Surrogate-model predictions

P42/n Zr3Si (100)/I-4 zinc thiogallate (100) interface | ML-estimated r2SCAN+rVV10 (remark: this method failed a lab check: work of separation) | interfacial work of separation: 2.36 J m-2
Pm-3m TbZn(110) on Pm-3m LaMg(110) | ML-estimated r2SCAN+rVV10 | interfacial work of separation: 1.86 J m-2
P63/mcm Y5Ge3 (0001)/R-3m antimony telluride (0001) interface | ML-estimated r2SCAN+rVV10 (remark: this method failed a lab check: work of separation) | interfacial work of separation: 2.2 J m-2
Fm-3m MgS(100) on P-43m Cu3VS4(110) | ML-estimated r2SCAN+rVV10 | interfacial work of separation: 0.68 J m-2
Fm-3m thorium monoselenide (100)/Fm-3m actinium (110) interface | ML-estimated r2SCAN+rVV10 | interfacial work of separation: 0.96 J m-2
Fm-3m barium magnesium tungstate (111)/P63/mmc tungsten disulfide (0001) interface | ML-estimated r2SCAN+rVV10 | interfacial work of separation: 0.57 J m-2
Fm-3m Cu(100) on Fm-3m Na2Te(111) | ML-estimated r2SCAN+rVV10 (remark: this method failed a lab check: work of separation) | interfacial work of separation: 0.67 J m-2
I41/a calcium tungstate (001)/Fm-3m cesium hexachloroplumbate(IV) (100) interface | ML-estimated r2SCAN+rVV10 | interfacial work of separation: 0.21 J m-2
platinum (111)–Ta-terminated tungsten carbide-structured tantalum nitride (10−11) interface | ML-estimated r2SCAN+rVV10 (remark: this method has passed no lab check, and failed one on pairs that react) | interfacial work of separation: 5.31 J m-2
Fd-3m NdPt2 (100)/P63/mmc tungsten disulfide (0001) interface | ML-estimated r2SCAN+rVV10 (remark: this method failed a lab check: work of separation) | interfacial work of separation: 1.05 J m-2
F-43m zinc telluride (110)/R-3c indium fluoride (10-14) interface | ML-estimated r2SCAN+rVV10 | interfacial work of separation: 0.84 J m-2
P63/m Nb3Te4 (10-10)/I41/a barium tungstate (101) interface | ML-estimated r2SCAN+rVV10 (remark: this method failed a lab check: work of separation) | interfacial work of separation: 0.91 J m-2
titanium (0001)–sodium tantalate (010) interface | ML-estimated r2SCAN+rVV10 (remark: this method failed a lab check: a work of adhesion's change between two substrates) | interfacial work of separation: 1.43 J m-2
R-3m antimony (01-15)/Im-3m iron (110) interface | ML-estimated r2SCAN+rVV10 | interfacial work of separation: 2.3 J m-2
P4/nmm TaMoN(001) on Pm-3n Cr3Si(110) | ML-estimated r2SCAN+rVV10 | interfacial work of separation: 3.34 J m-2
Cmcm nickel monoboride (111)/Pmna PdP2O6 (210) interface | ML-estimated r2SCAN+rVV10 (remark: this method failed a lab check: work of separation) | interfacial work of separation: 1.36 J m-2